Surrogate-model predictions

film of cubic sodium chloride (100) on rhombohedral RbNdSe2 (10-11) by ML-estimated r²SCAN+rVV10 → ideal work of separation 0.2 J/m2